# Values estimated by a neural network (not simulated directly)

Calculations on ordered Na$_{0.5}$Li$_{0.5}$Br$_{0.25}$Cl$_{0.75}$ in Cmmm with ML-r²SCAN+SOC yield a valence spin splitting of 0.0 meV.

Calculations on SnMgYLuO$_6$ in Pc with ML-r²SCAN+SOC yield a valence spin splitting of 0.5 meV.

Calculations on KLiThS3 in Cmcm with ML-r²SCAN+SOC yield a valence spin splitting of 0.0 meV.

Calculations on sodium tetrachlorobismuthate in P2/m with ML-r²SCAN+SOC yield a valence spin splitting of 0.0 meV.

With ML-r²SCAN+SOC, we obtain for Mo$_2$WCaS$_4$ in C2/m a valence spin splitting of 0.0 meV.

Calculations on C12H11N3 in P21 with ML-r²SCAN+SOC yield a valence spin splitting of 0.0 meV.

With ML-r²SCAN+SOC, we obtain for NaSrHCl2 in P4/nmm a valence spin splitting of 0.0 meV.

With ML-r²SCAN+SOC, we obtain for rubidium hexabromotitanate(IV) in I4/mmm a valence spin splitting of 0.0 meV.

With ML-r²SCAN+SOC, we obtain for sodium yttrium oxide in R$\bar{3}$m a valence spin splitting of 0.0 meV.

Calculations on Hg$_2$BeSe$_3$ in P4 with ML-r²SCAN+SOC yield a valence spin splitting of 0.8 meV.

Calculations on Sn$_2$NbRb$_2$As$_2$F$_{17}$ in P$\bar{1}$ with ML-r²SCAN+SOC yield a valence spin splitting of 0.0 meV.

With ML-r²SCAN+SOC, we obtain for ordered ZnTe$_{0.125}$Se$_{0.25}$S$_{0.625}$ in P1 a valence spin splitting of 0.0 meV.